Approximate values from a learned model for real and hypothetical materials (not calculations):

We ran ML-r2SCAN on hafnium zirconium lithium silicon oxide glass (Hf0.84Zr0.07Li0.05Si0.04O1.925) (remark: a learned potential made the glass) and found that its static k value is 19. When Sn vacancy in Mg2SnGeAs4 in I-4 is calculated with ML-r²SCAN+rVV10 with HSE06 band edges (remark: further charges may be stable), the donor level (+1/0) above Ev is 0.4 eV. We ran ML-r²SCAN+rVV10 with HSE06 band edges on P-3m1 Li2CeP2(0001) on Fd-3m Ge(100) and found that its valence band offset Ev(film) − Ev(substrate) is -1.1 eV. We ran ML-r²SCAN+rVV10 on a tetragonal ScVO4 (110)/trigonal BaMg2P2 (0001) stack, lattice match 2 (remark: this method failed a lab check) and found that its work of separation is 0.7 J m-2.